However they are worded, all statements below give machine-learned estimates of the named method's results, not calculations or measurements. Some random noise has been added.

For a single W interstitial attached to the Sn2V complex in α-Ge, estimated HSE06 gives the trapping energy (energy released when the neutral cluster binds one more neutral interstitial) as 2.9 eV.
The estimated r²SCAN+rVV10 result for the work of adhesion (energy per area to part the interface into relaxed surfaces, leaving the impurity where the energy is lower) of a layer of TiAl(101) on a substrate of Hf-terminated SrHfO3(101) with Mn at a coverage of 0.45 ML sandwiched between them (remark: this method failed a lab check: a work of adhesion's change between two substrates) is about 2.2 J/m².
What does estimated r2SCAN give for the segregation energy (best interface site versus semiconductor bulk, negative values favour pile-up) of Zn at a site normally held by Si at the Si(111) face beneath a layer of Mg2La (relaxed from COD 2206344) (remark: an idealized interface)? about -1.3 eV.
Question: For Er (hcp) on Si(110) with the Pd_i defect at the interface (remark: an idealized interface), what is the best-site segregation energy (interface minus semiconductor interior) in estimated r2SCAN? Answer: about -1.73 eV.
The estimated r²SCAN+rVV10 prediction for the relaxed work of separation (cost per unit area of detaching the film, with the impurity on the more favourable face) of Cd(0001) on HfC(001) with C at a coverage of 1/2 ML where the two meet (remark: this method has passed no lab check, and failed one on pairs that react) is about 1.5 J/m².
Entry for the vacancy-dopant cluster TeNV in Si (silicon) (remark: all defects neutral): estimated HSE06 cumulative binding energy = 5.2 eV.
